## Ra2HoBiO6 (Fm-3m)
ML-HSE06 results
remark: 4f levels left out
estimated Eg: 3.5 eV

## KAgSrCl4 (P21/m)
ML-HSE06 results
estimated Eg: 4.7 eV

## Rb2NaRhF6 (Fm-3m)
ML-HSE06 results
estimated Eg: 4.5 eV

## IrNb5S8TaTe5 (C2/m)
ML-HSE06 results
estimated Eg: 0.0 eV

## NiSc4Ta7O24 (P2)
ML-HSE06 results
estimated Eg: 1.8 eV

## C8NbPdTh12 (P-6)
ML-HSE06 results
estimated Eg: 0.0 eV

## Ge3Hg4Sb3Se2Te11 (Pbcm)
ML-GW (G₀W₀@r2SCAN) results
estimated Eg: 0.7 eV

## YSc2P3 (I4/mmm)
ML-HSE06 results
estimated Eg: 0.0 eV